Estimates, from a fitted model

Columns: ML-estimated volume modulus [GPa]; ML-estimated polycrystalline Young's modulus [GPa]
P6/mmm Sb₄H₄NBrO₆ | 30.2, 39
CsNi₂Te₂H₄Cl₁₃ | 13.8, 19
magnesium germanium diphosphide | 71, 90
AlFePd2 | 164, 130
Pmc21 Sr3BaGe2 | 30.1, 40
H₃Ni₂O₁₂P₃Rb₂ | 46.8, 69
NbAl₂₂ | 84, 110
W₃Sb₇ | 123, 150
NaGa₀.₈₅Lu₀.₁₅Si₂O₆ | 119, 170
Ga3BiO5 | 117, 130
Ga2Pd | 112, 74
Na₃AgO₃ | 45.4, 58
Sb₀.₃₉AlAs₀.₆₁ | 67, 90
R-3 LaIn(BO3)2 | 134, 140
GdLaO₃ | 135, 170
BaZnC₂O₄ | 51, 61
Ba₂Na₆Mn₂InSb₇ | 27.4, 38
SrMn₅CrGe₆ | 101, 170
R3̄ NaMgS₃ | 36.5, 52
Ca₂MgSO₆ | 107, 150
Zr₃Si | 115, 170
Fm3̄m Mg₀.₉₅Ca₀.₀₅O | 159, 290
F-43m Be0.08Zn0.92S | 80, 90
CeGaSc | 56, 75
LuSO₄ | 96, 110
InNb4S8 | 77, 100
Er₁.₄Dy₀.₆S₃ | 81, 90
Dy₀.₁₅In₀.₈₅HO₂ | 115, 120
Ca₂ZnP₂ | 59, 90
MgCuO₂ | 133, 220
Mn6.3Zn0.7Sb10Br8O18 | 34.6, 41
Ba0.42Ni4Sb2.01Sn9.99 | 85, 110